# ML estimates for known or invented materials (not calculations)

Task: estimate the ML-r²SCAN result for rhombohedral Ru₃OsSi₄ [R3̄m].
Answer: modulus of rigidity (G) 120 GPa

Task: estimate the ML-r²SCAN result for cubic Ba₁₂Au₆Sn [Im3̄].
Answer: modulus of rigidity (G) 9 GPa

Task: estimate the ML-r²SCAN result for Zr2O [P-4].
Answer: modulus of rigidity (G) 84 GPa

Task: estimate the ML-r²SCAN result for Li4V9Sb16S3 [P63/mmc].
Answer: modulus of rigidity (G) 37 GPa

Q: What does ML-r²SCAN give for hexagonal Ta₄In₂FeNi₈Pt₆ [P6₃/mmc]?
A: The modulus of rigidity (G) is 88 GPa.

Q: What does ML-r²SCAN give for tetragonal NbFe₂Rh₃ [P4̄m2]?
A: The modulus of rigidity (G) is 85 GPa.

Q: What does ML-r²SCAN+U give for monoclinic Ba₂LuFeO₅ [P2₁/c]?
A: The modulus of rigidity (G) is 43 GPa.

Task: estimate the ML-r²SCAN result for monoclinic LaCe₃N₄ [C2].
Answer: modulus of rigidity (G) 69 GPa

Q: What does ML-r²SCAN give for tetragonal RhPt₂Zn₅ [I4/mmm]?
A: The modulus of rigidity (G) is 62 GPa.

Task: estimate the ML-r²SCAN result for rhombohedral LiTaGa₂Co₂Ge₂ [R3̄m].
Answer: modulus of rigidity (G) 64 GPa

Q: What does ML-r²SCAN+U give for orthorhombic Ti₂O₅ [Pba2]?
A: The modulus of rigidity (G) is 63 GPa.

Q: What does ML-r²SCAN give for monoclinic LiPS₂ [C2/c]?
A: The modulus of rigidity (G) is 16 GPa.

Q: What does ML-r²SCAN give for tetragonal CoAuSn₄ [P4/mmm]?
A: The modulus of rigidity (G) is 27 GPa.

Q: What does ML-r²SCAN give for trigonal PaF₂Tc [P3̄]?
A: The modulus of rigidity (G) is 34 GPa.

Q: What does ML-r²SCAN give for rhombohedral Hf₃Mg₂MoN₆ [R3m]?
A: The modulus of rigidity (G) is 157 GPa.

Task: estimate the ML-r²SCAN result for monoclinic Na₂SrHf₁₂Hg₆N₆ [P2₁/m].
Answer: modulus of rigidity (G) 47 GPa